Estimates from a network trained on simulations for known or invented materials (not first-principles results)

| compound | method | remark | ideal work of separation [J/m^2] |
|---|---|---|---|
| bilayer TaOsS4 | ML-r2SCAN+rVV10 | this method failed a lab check | 0.362 |